orthorhombic CoZn (Cmcm), (1 1 1) face by ML-r2SCAN -> adsorption energy of H by r2SCAN -0.50 eV
rhombohedral Y8CrSb8 (R-3m), (01-18) face by an ML model of the study of adsorption in HSE06 (starting from r²SCAN's structures) -> adsorption energy of H by HSE06 -0.21 eV
orthorhombic BeZnP4 (P2_12_12_1), (0 1 0) face by ML-RPBE -> adsorption energy of CO by RPBE -0.56 eV
monoclinic Sr2ErTaO6 (P2_1/c), (0 0 1) face by an ML model of the study of adsorption in HSE06+D4 (starting from r²SCAN's structures) -> adsorption energy of NH3 by HSE06+D4 -1.15 eV
hexagonal Cu3Si (tricopper silicide) (P6_3/mmc), (0001) face by an ML model of the study of adsorption in HSE06+D4 (starting from r²SCAN's structures) -> adsorption energy of S by HSE06+D4 -1.09 eV
cubic Ta5Ru3 (Im-3m), (2 1 1) face by ML-RPBE -> adsorption energy of H by RPBE -0.77 eV
orthorhombic SrCuGe3 (Cmmm), (2 0 1) face by ML-r2SCAN -> adsorption energy of O by r2SCAN -0.61 eV
orthorhombic Ba9SiAg2Bi3 (Pmm2), (0 1 0) face by an ML model of the study of adsorption in HSE06 (starting from r²SCAN's structures) -> adsorption energy of H by HSE06 -0.70 eV